crystal	symmetry	case	method	remark	result
Nb₃In on top of β-Ga₂O₃ (100)	-	-	ML-r2SCAN with HSE06 band edges	this method failed a lab check	electron barrier 0.3 eV
Zn3CaAs2O9	P-3m1	Sn on Ca's site	ML-HSE06	further charges may be stable	transition level above valence band (+1/0) 2.1 eV
Ti₂W₅N₈	Cmmm	-	ML-HSE06	-	estimated band gap 0.0 eV
amorphous Zr84W16 oxynitride with 20% N	-	-	ML-r2SCAN	a learned potential made the glass	static dielectric constant 25
Y₃Si	P4₂/n	Si–Y antisite pair, charge: 0	ML-r2SCAN	-	energy to exchange two nearby atoms 3.6 eV
NH₄LuCl₄	C2/c	-	ML-r2SCAN+rVV10	-	electron effective mass 2.3 electron masses
Sb	P6₃/mmc	dilute limit of Mn doping	ML-r2SCAN	-	heat of solution from its element 0.5 eV
amorphous Nb₂₃In₂₂S₅₅	-	-	ML-r2SCAN with HSE06's shift	a learned potential made the glass; this method failed a lab check	estimated Tauc gap 1.7 eV
Er₄Mg₂CoGe₇	P4/mbm	-	ML-r2SCAN	-	phonon-limited resistivity at 300 K 55 μΩ cm
amorphous 35.2In₂O₃–25.9Ga₂O₃–24.1Al₂O₃–14.8GeO₂ (mol%)	-	-	ML-r2SCAN	a learned potential made the glass	static dielectric constant 12
Sc9In2Ga4Ni12	P-3m1	-	ML-r2SCAN	-	formation energy -0.6 eV per atom
amorphous Ta42Al38Zr20 oxide	-	-	ML-r2SCAN with HSE06's shift	a learned potential made the glass; this method failed a lab check	estimated Tauc gap 4.9 eV